# ML estimates

We ran ML-r2SCAN+rVV10 on a-Ga29.5In6.6Zn4.9O59 (remark: a learned potential made the glass) and found that its volumetric mass density is 5.56 g/cm^3.